Formula & Functional & Remark & Work of separation [J/m²] \\
\hline
TaMoN(001)/silver aluminum selenide (101) junction & ML-r2SCAN+rVV10 & this method failed a lab check & 1.02 \\